Learned estimates of DFT results for known or invented materials (not calculations)

ML-HSE run on PbFe4(SO3)4Br2 (C2/c, no. 15) finished: predicted least direct gap = 3.59 eV
ML-HSE run on Ce2AcPaO8 (Pmmm, no. 47) finished: predicted least direct gap = 3.37 eV
ML-r²SCAN+rVV10 run on C6H4BaN6O8Be2 (I-42m, no. 121) finished: predicted least direct gap = 4.13 eV
ML-r²SCAN+rVV10 run on Ge3H3N3O2 (P21/c) finished: predicted least direct gap = 3.78 eV